Provenance: each value below was estimated by a machine-learned model emulating the named method, and none was calculated or measured. Some random noise has been added.

As for interstitial Ta bound to a single Sb3V defect in Si, the trapping energy (energy released when the neutral cluster binds one more neutral interstitial) with ML-predicted HSE06 hybrid DFT comes out at about 1.9 eV.
What does ML-predicted HSE06 hybrid DFT give for the complex binding energy for neutral defects (positive means attraction) of a complex of an interstitial hafnium atom and an interstitial iron atom in zinc-blende SiGe (F-43m, no. 216, chemically ordered alloy)? 1.5 eV.
The table lists the ML-predicted HSE06 hybrid DFT interstitial trapping energy (energy before capture minus energy after, neutral charge states throughout) for the complex formed when an interstitial H atom joins a vacancy decorated with four C on adjacent substitutional sites in diamond cubic Si (Fd-3m) as 3.2 eV.
ML-predicted HSE06 hybrid DFT | a substitutional F atom next to Fe at an interstitial site in diamond-cubic Ge | pairing energy (positive means attraction) for neutral defects | 2.52 eV
We consider Al on Si's site next to Sc on Ge's site in zinc-blende SiGe (F-43m, an ordered alloy), for which the ML-predicted HSE06 hybrid DFT complex binding energy (> 0 is attractive) for neutral pair from neutral constituents is 0.77 eV.
At the ML-predicted HSE06 hybrid DFT level, the interstitial trapping energy (energy before capture minus energy after, neutral charge states throughout) for a single Mg4V defect in diamond-cubic Ge (Fd-3m) after capturing an interstitial H atom is 2.7 eV.
With the ML-predicted HSE06 hybrid DFT functional, the complex binding energy (neutral pair from neutral constituents, positive = bound) for the Te–H complex (Te_{Ge}–H_{Ge}) in diamond-cubic germanium (Fd3̄m) works out to about 2.58 eV.
The ML-predicted HSE06 hybrid DFT binding energy for neutral defects (energy released on pairing) for a complex of iron on a lattice site and oxygen at an interstitial site (Fe<sub>Si</sub>–O<sub>i</sub>) in Si is about 0.71 eV.
Based on ML-predicted HSE06 hybrid DFT, the binding energy (positive if they attract) (between neutral defects) for interstitial Cr next to interstitial Ti in diamond-cubic Ge (Fd-3m) is estimated at about 1.5 eV.
The ML-predicted HSE06 hybrid DFT result for the pair binding energy (energy released on pairing) for neutral pair from neutral constituents of substitutional Hf on the Ge site neighboring an interstitial Al atom in zinc-blende SiGe (an ordered alloy) is about 3.2 eV.
For reference, the ML-predicted HSE06 hybrid DFT pairing energy (energy cost of separating the pair) for neutral pair from neutral constituents for the complex formed by a Ga atom occupying a Si lattice site and Zn in an interstitial position in zinc-blende SiGe (an ordered alloy) is 1.2 eV.
For Sn on Si's site next to interstitial Mn in zinc-blende SiGe (F-43m, an ordered alloy), the ML-predicted HSE06 hybrid DFT binding energy of the complex for neutral defects (energy released on pairing) is 0.27 eV.
ML-predicted HSE06 hybrid DFT | a complex of one vacancy and four C on adjoining lattice sites in Si with interstitial Mn attached (remark: all defects neutral) | stepwise interstitial binding energy | 1.8 eV
The predicted incremental binding energy (separate cluster and interstitial minus the combined complex, all neutral) for the Pt_i defect held at a vacancy with four B on neighbouring lattice sites in diamond cubic Si (Fd-3m), using ML-predicted HSE06 hybrid DFT, is about 3.6 eV.
